Surrogate-model predictions

{"compound": "diamond cubic Si", "space_group": "Fd-3m", "system": "interstitial Cr next to interstitial Si", "method": "ML-predicted HSE06", "complex binding energy (Fermi level at the valence band maximum, energy cost of separating the pair) [eV]": 0.32}
{"compound": "α-alumina", "space_group": "R-3c, #167", "system": "complex of the Cu interstitial and Sn substituting for Al", "method": "ML-HSE06", "complex binding energy (Fermi level in the middle of the gap, energy cost of separating the pair) [eV]": -0.27}
{"compound": "α-gallium nitride", "system": "complex of the F interstitial and Sr substituting for Ga", "method": "ML-HSE06", "complex binding energy ((Sr_{Ga}-F_{i})^0 formed from Sr_{Ga}^- + F_{i}^+, energy cost of separating the pair) [eV]": 1.26}
{"compound": "periclase (magnesium oxide)", "system": "complex of P substituting for Mg and B substituting for Mg", "method": "ML-predicted HSE06", "complex binding energy ((B_{Mg}-P_{Mg})^- formed from B_{Mg}^0 + P_{Mg}^-, energy cost of separating the pair) [eV]": 3.09}
{"compound": "monoclinic zirconia", "space_group": "P21/c, #14", "system": "complex of Se substituting for O and Mg substituting for Zr", "method": "ML-estimated HSE06", "complex binding energy ((Mg_{Zr}-Se_{O})^2+ formed from Mg_{Zr}^0 + Se_{O}^2+, energy cost of separating the pair) [eV]": 2.67}
{"compound": "4H-silicon carbide", "space_group": "P63mc, #186", "system": "complex of In substituting for C and Al substituting for Si", "method": "ML-predicted HSE06", "complex binding energy (neutral defects, energy cost of separating the pair) [eV]": 1.81}
{"compound": "m-hafnium oxide", "system": "complex of Mg substituting for Hf and Cd substituting for Hf", "method": "ML-estimated HSE06", "complex binding energy ((Cd_{Hf}-Mg_{Hf})^4- formed from Cd_{Hf}^2- + Mg_{Hf}^2-, energy cost of separating the pair) [eV]": -0.69}
{"compound": "germanium-I", "system": "complex of the C interstitial and a Te substitutional", "method": "ML-predicted HSE06", "complex binding energy (Fermi level at the conduction band minimum, energy cost of separating the pair) [eV]": 1.21}
{"compound": "alpha-quartz silica", "space_group": "P3221, #154", "system": "complex of the K interstitial and Zn substituting for Si", "method": "ML-predicted HSE06", "complex binding energy (neutral defects, energy cost of separating the pair) [eV]": 7.47}
{"compound": "monoclinic ordered Hf0.5Zr0.5O2", "space_group": "Pc, #7", "system": "complex of Ti substituting for Zr and C substituting for Hf, alloy in an ordered configuration", "method": "surrogate HSE06", "complex binding energy ((C_{Hf}-Ti_{Zr})^+ formed from C_{Hf}^+ + Ti_{Zr}^0, energy cost of separating the pair) [eV]": 0.52}
{"compound": "wurtzite ZnO", "space_group": "P63mc", "system": "I on O's site next to interstitial Li", "method": "surrogate HSE06", "complex binding energy (Fermi level at the conduction band minimum, energy cost of separating the pair) [eV]": -0.27}
{"compound": "alpha-tin monoxide", "system": "complex of the Cl interstitial and Nb substituting for Sn", "method": "ML-predicted HSE06", "complex binding energy ((Nb_{Sn}-Cl_{i})^0 formed from Nb_{Sn}^+ + Cl_{i}^-, energy cost of separating the pair) [eV]": 0.62}
{"compound": "bixbyite indium oxide", "space_group": "Ia-3, #206", "system": "complex of the Co interstitial and a vacancy on the In sublattice", "method": "ML-HSE06", "complex binding energy (neutral defects, energy cost of separating the pair) [eV]": 4.15}
{"compound": "zinc-blende gallium phosphide", "system": "complex of Fe substituting for Ga and Ca substituting for Ga", "method": "ML-predicted HSE06", "complex binding energy (neutral defects, energy cost of separating the pair) [eV]": 0.33}
{"compound": "InGaZnO4", "space_group": "P2/m", "system": "Ba on In's site next to a vacancy of Ga, an ordered alloy", "method": "ML-HSE06", "complex binding energy ((Ba_{In}-V_{Ga})^- formed from Ba_{In}^- + V_{Ga}^0, energy cost of separating the pair) [eV]": 1.06}
{"compound": "rutile titanium dioxide", "space_group": "P42/mnm, #136", "system": "complex of W substituting for Ti and F substituting for O", "method": "ML-predicted HSE06", "complex binding energy ((F_{O}-W_{Ti})^3+ formed from F_{O}^+ + W_{Ti}^2+, energy cost of separating the pair) [eV]": -0.09}
{"compound": "tungstenite (tungsten disulfide)", "space_group": "P63/mmc, #194", "system": "complex of the Mn interstitial and Ta substituting for W", "method": "estimated HSE06", "complex binding energy (neutral defects, energy cost of separating the pair) [eV]": 1.92}
{"compound": "monoclinic gallium oxide", "system": "complex of Na substituting for Ga and Be substituting for Ga", "method": "ML-estimated HSE06", "complex binding energy ((Be_{Ga}-Na_{Ga})^2- formed from Be_{Ga}^- + Na_{Ga}^-, energy cost of separating the pair) [eV]": 0.35}
{"compound": "tetragonal strontium titanate", "space_group": "I4/mcm, #140", "system": "complex of Li substituting for Sr and Ba substituting for Sr", "method": "ML-HSE06", "complex binding energy (Fermi level in the middle of the gap, energy cost of separating the pair) [eV]": -0.07}
{"compound": "beta-silicon nitride", "system": "complex of the K interstitial and Sb substituting for Si", "method": "ML-predicted HSE06", "complex binding energy ((Sb_{Si}-K_{i})^2+ formed from Sb_{Si}^+ + K_{i}^+, energy cost of separating the pair) [eV]": -0.52}
{"compound": "wurtzite beryllium oxide", "space_group": "P63mc, #186", "system": "complex of the Ni interstitial and Ge substituting for Be", "method": "estimated HSE06", "complex binding energy ((Ge_{Be}-Ni_{i})^0 formed from Ge_{Be}^0 + Ni_{i}^0, energy cost of separating the pair) [eV]": 1.08}
{"compound": "molybdenite (molybdenum disulfide)", "space_group": "P63/mmc, #194", "system": "complex of the Cr interstitial and Se substituting for S", "method": "ML-estimated HSE06", "complex binding energy ((Se_{S}-Cr_{i})^0 formed from Se_{S}^0 + Cr_{i}^0, energy cost of separating the pair) [eV]": 0.01}
{"compound": "hafnon (hafnium silicate)", "system": "complex of interstitial Si and W substituting for Hf", "method": "ML-HSE06", "complex binding energy (Fermi level at the valence band maximum, energy cost of separating the pair) [eV]": -2.61}
{"compound": "wurtzite aluminum nitride", "space_group": "P63mc, #186", "system": "complex of Zn substituting for Al and In substituting for Al", "method": "ML-predicted HSE06", "complex binding energy ((In_{Al}-Zn_{Al})^- formed from In_{Al}^0 + Zn_{Al}^-, energy cost of separating the pair) [eV]": -0.02}